Properties predicted by machine learning:

Calculations on fcc Au(111) deposited on trigonal CaMg2Bi2(0001) with ML-r2SCAN+rVV10 with HSE06 band edges (remark: this method failed a lab check) yield an E_c − E_F at the interface of 0.80 eV.
Calculations on CsTi3NbO9 (#31) with ML-r2SCAN yield a predicted bandgap energy of 3.12 eV.
Calculations on crystalline Sc3MoN4 deposited on Al2O3 with ML-r2SCAN (remark: a learned potential made the glass; this method failed a lab check) yield an effective workfunction Φ_eff of 3.34 eV.
With ML-r2SCAN+rVV10, we obtain for rhombohedral AgScO2(01-12)/cubic Y3Al5O12(110) (remark: this method failed a lab check) a work of separation (WoS) of 1.73 J/m².
Calculations on CsYCdTe3 (#63) with ML-r2SCAN yield an ε_elec from r2SCAN of 6.02.
Calculations on Ca2NiZnP2 (#187) with ML-r2SCAN yield a predicted bandgap energy of 0.00 eV.
With ML-HSE06, we obtain for SrMo3O10 (P21/c) a clamped-ion dielectric permittivity ε(∞) of 4.15.
Calculations on Al0.5P0.5O1.45N0.36/1L-MoS2 with ML-r2SCAN with hybrid band edges (remark: a learned potential made the glass; this method failed a lab check) yield a ΔE_c (insulator minus the semiconductor) of 2.66 eV.
With ML-HSE06, we obtain for AlCrSe3 (#62) a predicted bandgap energy of 2.07 eV.
Calculations on a magnesium atom occupying a copper lattice site (Mg_Cu) in Cd2Cu8Hg14B7SbSe32 (#121) with ML-HSE06 (remark: further charges may be stable) yield a (0/1-) acceptor level above the valence band of 0.92 eV.
With ML-r2SCAN, from the Fermi surface, we obtain for Ta6Si4Ni12P9 (Pm) a ⟨ω_p⟩ of 2.05 eV.
With ML-r2SCAN+rVV10 with HSE06 band edges, we obtain for 1L-GaS supported on TiN(100) (remark: this method failed a lab check) an E_c − E_F at the interface of 0.23 eV.
With ML-r2SCAN with HSE06 band edges, we obtain for a magnesium atom occupying a silicon lattice site (Mg_Si) in baghdadite (Ca3ZrSi2O9) (remark: further charges may be stable) a (0/1-) acceptor level above the valence band of 1.47 eV.
Calculations on amorphous As0.39S0.34Si0.27 with ML-r2SCAN+D3 (remark: a learned potential made the glass) yield a predicted E_gap (excl. tail states) of 1.94 eV.
With ML-HSE06+SOC, we obtain for the Al0.375Ga0.625As/Al0.125Ga0.875As interface, strained to GaAs (001) (remark: this method failed a lab check) a band offset CBM(second layer) − CBM(first layer) of -0.23 eV.
With ML-r2SCANh, we obtain for C13H13NOS (#4) (remark: without LO-TO splitting) a highest optical phonon frequency at Γ of 3215 1/cm.
Calculations on Ba migration by the interstitial mechanism in Ba6TiO8 (Fm-3m) (charge: 2, path: the easiest) with ML-HSE06 on a learned potential's paths yield a migration energy ΔE_m of 1.25 eV.
Calculations on crystalline Hf3YN4 on amorphous Al2O3 with 2 O/nm² between them with ML-r2SCAN (remark: a learned potential made the glass; this method failed a lab check) yield an effective workfunction Φ_eff of 3.47 eV.
With ML-r2SCAN, we obtain for Th2Tc2Ga (Immm) a bulk modulus B of 118 GPa.
Calculations on Ni_i diffusion in Li4NiPtO6 (#5) (ion charge: 3, path: the easiest) with ML-r2SCAN+U on a learned potential's paths yield a migration energy ΔE_m of 0.68 eV.
With ML-r2SCAN+rVV10 with HSE06 band edges, we obtain for a Ga(010)/wolframite-structured ZnWO4(010) stack an E_c − E_F at the interface of 0.47 eV.
Calculations on a lanthanum atom occupying a cadmium lattice site (La_Cd) in Ag2CdZn3Ga2S8 (#1) with ML-r2SCAN with HSE06 band edges (remark: further charges may be stable) yield a (0/1-) acceptor level above the valence band of 2.69 eV.
With an ML model of a learned potential, we obtain for amorphous Al59La26Si12Cr3 oxide a ρ_mass of 3.92 g/cm^3.
Calculations on Ag2GeC2F12 (P-1) with ML-r2SCAN (remark: without LO-TO splitting) yield a highest optical phonon frequency at Γ of 1229 1/cm.
Calculations on the In0.125Al0.875As/Al0.1875Ga0.8125P interface, strained to GaAs (001) with ML-HSE06+SOC (remark: this method failed a lab check) yield a band offset VBM(first layer) − VBM(second layer) of -0.03 eV.
With ML-r2SCAN, we obtain for AlB6MoPbO15 (#2) a r2SCAN-BTE orientationally averaged lattice thermal conductivity at room temperature in the isotopically pure limit of 2.88 W m-1 K-1.
Calculations on an oxygen vacancy (V_O) in C15H18N2O3 (#2) with ML-HSE06 (remark: further charges may be stable) yield a (1+/0) donor level above the valence band of 0.42 eV.
With ML-r2SCAN, we obtain for Bi2B2N2O3 (P2) a static dielectric constant of 17.1.
Calculations on manganese disulphide (#205) with ML-r2SCAN yield a G-modulus of 38.5 GPa.
With an ML model of the study of adsorption in HSE06+D4 (starting from r2SCAN's structures), we obtain for the (111) face of Y4AgHg3 (#229) a CO adsorption energy (HSE06+D4) of -2.09 eV.
With ML-r2SCAN+rVV10, we obtain for a V(110)/Ga2O3(01−12) (corundum type) stack (remark: this method failed a lab check) an interfacial cleavage energy of 3.33 J/m².
With ML-r2SCAN, we obtain for amorphous Ga0.62Ta0.38Ox (remark: a learned potential made the glass) a zero-frequency dielectric constant of 13.0.